Calculated results with some random noise added

formula & space group & case & method & remark & result \\
\hline
monoclinic HfO2 & P21/c & interstitial O & approximate DFT-HSE06 & - & transition level above valence band (0/-2) 2.11 eV \\
A-type La$_2$O$_3$ & - & Hf$_{\mathrm{La}}$-Hf$_{\mathrm{La}}$ pair & approximate DFT-HSE06 & - & transition level above valence band (+2/0) 4.2 eV \\
β-Ga$_2$O$_3$ & C2/m, #12 & H$_{\mathrm{i}}$-C$_{\mathrm{O}}$ pair & approximate DFT-HSE06 & C_O–H_i(+5) may not be converged; the host may rearrange around C_O–H_i(+5) & transition level above valence band (+5/+3) 1.35 eV \\